## Ce5Sb6As4O35(101) [P4/mbm, no. 127]
ML-r2SCAN meta-GGA results
ionization energy: 7.19 eV

## UZrAs(101) [I4/mmm, no. 139]
ML-r2SCAN meta-GGA results
work function: 3.24 eV